These calculated values have been blurred a little, so none is exact

approximate HSE06 run on monoclinic HfO2 (P21/c), C replacing an O atom next to a H interstitial finished: energy lowering upon pairing, C_O(0) + H_i(+1) → C_O–H_i(+1) = 2.1 eV